Crystal & Symmetry & System & Theory & Remark & Transition level above valence band (0/-1) [eV] \\
\hline
Li2TeO4 & P21/c & interstitial O & ML-r²SCAN with HSE06 band edges & further charges may be stable & 3.10 \\
tetragonal HfO2 & P4_2/nmc & hafnium-site niobium & ML-r²SCAN with HSE06 band edges & further charges may be stable & 4.41 \\
monoclinic Mo3Fe11In2MgO30 & Cc & interstitial oxygen & ML-r²SCAN with HSE06 band edges & further charges may be stable & 1.71 \\
rhombohedral IrF3 & R-3c & interstitial hydrogen & ML-r²SCAN with HSE06 band edges & further charges may be stable & 2.13 \\
monoclinic BaB2F8 & C2/m & interstitial fluorine & ML-r²SCAN with HSE06 band edges & further charges may be stable & 3.29 \\
monoclinic Bi2BaO4 & C2/m & barium-site potassium & ML-DD-RSH-CAM & further charges may be stable & 1.16 \\
AlP & F-43m & Cr on Al's site & ML-HSE & further charges may be stable & 1.47 \\
NaTlSe & Pnma & Na vacancy & ML-r²SCAN+rVV10 with HSE06 band edges & further charges may be stable & 0.08 \\